ML estimates (not first-principles results):

compound  symmetry  case  method  remark  formation energy with Fermi level at valence band top (charge +1) [eV]
sillenite PbBi₁₂O₂₀  -  N on the O site (NO), at the defect's most favorable μ limit  ML-r2SCAN with HSE06 band edges  further charges may be stable  2.99
Ca3TeO6  R-3  N on O's site, in the growth that favours it most  ML-r2SCAN with HSE06 band edges  further charges may be stable  2.69
Ga₈Be₇Na₇SbAs₁₄  P4/nmm, No. 129  Na self-interstitial (Naᵢ), at the defect's most favorable μ limit  ML-r2SCAN with HSE06 band edges  further charges may be stable  1.15
Be₂ZnSe₃  Cc, No. 9  Fr on the Zn site (FrZn), at the defect's most favorable μ limit  ML-r2SCAN with HSE06 band edges  further charges may be stable  3.72
ScCuS₂  P3m1, No. 156  Zr on the Sc site (ZrSc), at the defect's most favorable μ limit  ML-r2SCAN with HSE06 band edges  further charges may be stable  -0.45
ZrGeF₆  C2/c, No. 15  H interstitial (Hᵢ), at the defect's most favorable μ limit  ML-r2SCAN with HSE06 band edges  further charges may be stable  -1.42
Zr₂CaTeO₈  Cmmm, No. 65  Zr monovacancy (VZr), at the defect's most favorable μ limit  ML-r2SCAN with HSE06 band edges  further charges may be stable  5.36
wurtzite-stannite MgCu₂SiS₄  -  vanadium on the Mg site, at the defect's most favorable μ limit  ML-r2SCAN with HSE06 band edges  further charges may be stable  0.25
Y₂O₃  Ia3̄, No. 206  vanadium on the Y site, at the defect's most favorable μ limit  ML-r2SCAN with HSE06 band edges  further charges may be stable  -1.74
MoTe₂  R3m, No. 160  O on the Te site (OTe), at the defect's most favorable μ limit  ML-r2SCAN+rVV10 with HSE06 band edges  further charges may be stable  1.15
YSF  P4/nmm, No. 129  H interstitial (Hᵢ), at the defect's most favorable μ limit  ML-r2SCAN with HSE06 band edges  further charges may be stable  0.16
ordered Mg₀.₂₅Zn₀.₇₅O  Cm, No. 8  Cu on the Mg site (CuMg), at the defect's most favorable μ limit  ML-r2SCAN with HSE06 band edges  further charges may be stable  -0.42
BaCuF5  P21/m  F vacancy, in the growth that favours it most  ML-r2SCAN with HSE06 band edges  further charges may be stable  -1.24
Cu₂Mg₂Sr₃As₄  P3̄m1, No. 164  Ta on the Mg site (TaMg), at the defect's most favorable μ limit  ML-r2SCAN with HSE06 band edges  further charges may be stable  1.25
CuLa₃SiS₇  P6₃, No. 173  H interstitial (Hᵢ), at the defect's most favorable μ limit  ML-r2SCAN with HSE06 band edges  further charges may be stable  0.26
Mg₂NF  I4₁/amd, No. 141  O on the N site (ON), at the defect's most favorable μ limit  ML-r2SCAN with HSE06 band edges  further charges may be stable  -1.82
AlF₃  R3̄c, No. 167  S on the F site (SF), at the defect's most favorable μ limit  ML-r2SCAN with HSE06 band edges  further charges may be stable  -0.80
MgSiO₃  R3̄, No. 148  F on the O site (FO), at the defect's most favorable μ limit  ML-r2SCAN with HSE06 band edges  further charges may be stable  -3.30
Ga₂La₃Se₇  P2₁, No. 4  H interstitial (Hᵢ), at the defect's most favorable μ limit  ML-r2SCAN+rVV10 with HSE06 band edges  further charges may be stable  0.42
SrZrP₂O₈  P1̄, No. 2  H interstitial (Hᵢ), at the defect's most favorable μ limit  ML-r2SCAN with HSE06 band edges  further charges may be stable  -2.19
Zn₂Ge₃O₈  C2/m, No. 12  Sb on the Ge site (SbGe), at the defect's most favorable μ limit  ML-r2SCAN with HSE06 band edges  further charges may be stable  -2.38
BaSi₇N₁₀  Pc, No. 7  Pr on the Ba site (PrBa), at the defect's most favorable μ limit  ML-r2SCAN with HSE06 band edges  further charges may be stable  -1.76
SrPtP2O7  Imma  Al on Sr's site, in the growth that favours it most  ML-r2SCAN with HSE06 band edges  further charges may be stable  2.21
SiIrSe  P2₁3, No. 198  Sb on the Se site (SbSe), at the defect's most favorable μ limit  ML-r2SCAN with HSE06 band edges  further charges may be stable  1.48